Properties predicted by machine learning for real and hypothetical materials.

ML-r²SCAN predicts that LaPd₂Zn₃ in P6/mmm has a width of hyperbolic range of 0.000 eV.
ML-r²SCAN gives NiGeCS in Immm a Debye temperature of 419 K.